To the reader: each result here is what a machine-learned model estimates the named functional would give, not a calculation or measurement. Some random noise has been added.

For the N_Se substitutional defect and Sb substituting for Se in adjacent positions in the ML WSe2 lattice, the neutral-state binding energy expected from ML-HSE06 is 1.1 eV.
If you need the pairing energy for neutral pair from neutral constituents (energy released on pairing) for the vacancy-rhenium pair (V_O–Re_Al) in rhombohedral LaAlO3, ML-HSE06 gives 1.22 eV.
If you need the Eb (neutral defects, positive means attraction) for interstitial Au next to interstitial Co in β-Ga2O3 (C2/m), ML-HSE06 gives about 1.51 eV.
In the case of the Cr_{i}-B_{i} complex in InP (indium phosphide), the pairing energy for neutral defects (energy released on pairing) from ML-HSE06 is 2.22 eV.
Modelling a nearest-neighbor F_As–S_As pair in B3 aluminum arsenide with ML-HSE06, one finds that the binding energy Eb (positive = bound) for neutral defects is 0.2 eV.
The entry for a nearest-neighbor Ge_Ti–W_Ti pair in anatase TiO₂ records the ML-HSE06 binding energy (positive = bound) for neutral defects as 0.6 eV.
The predicted pairing energy (neutral pair from neutral constituents, positive means attraction) for Fe on Be's site next to Mo on Be's site in wurtzite BeO (P63mc), using ML-HSE06, is 2.3 eV.
As for a vacancy on the germanium sublattice paired with a substitutional gold impurity at the germanium site in rutile GeO2 (P42/mnm, no. 136), the binding energy (positive if they attract) (between neutral defects) with ML-HSE06 comes out at about 2.09 eV.
ML-HSE06 binding energy of the complex (isolated defects minus complex) for neutral pair from neutral constituents for a silver–nickel defect pair (Ag_i–Ni_N) in sinoite (disilicon dinitride oxide): 3.56 eV.
Question: For the nearest-neighbour configuration of the Pd adatom and the F adatom in ML WSe2, what is the neutral binding energy (referenced to the two isolated neutral defects, positive if pairing is favoured) in ML-HSE06? Answer: 2.7 eV.
Based on ML-HSE06, the binding energy E_b (neutral pair from neutral constituents, isolated defects minus complex) for substitutional tellurium on the oxygen site next to substitutional vanadium on the silicon site in zirconium orthosilicate (No. 141) is estimated at 0.0 eV.
With the ML-HSE06 functional, the pair binding energy for neutral defects (positive = bound) for Sb on N's site next to interstitial H in beta-Si3N4 (P63/m) works out to about 0.0 eV.
In ML-HSE06, the association energy for neutral defects (energy cost of separating the pair) associated with Pt on Mo's site next to interstitial Cr in 2H-MoS2 (P63/mmc) is about 1.9 eV.
ML-HSE06 | As on Zr's site next to interstitial W in ZrSiO4 (I41/amd) | pairing energy for neutral pair from neutral constituents (isolated defects minus complex) | 3.62 eV
For the complex binding energy (positive means attraction) for neutral pair from neutral constituents of the (P_{O} + W_{Be}) complex in bromellite (BeO), ML-HSE06 yields 7.3 eV.
Checked the ML-HSE06 pairing energy for neutral pair from neutral constituents (energy released on pairing) for Fe on B's site next to interstitial Cu in BN (F-43m) and got 2.41 eV.
In ML-HSE06, the binding energy E$_{b}$ for neutral pair from neutral constituents (positive = bound) associated with a pair made of a Ni interstitial and a substitutional Te impurity at the As site in B3 aluminium arsenide is 0.5 eV.
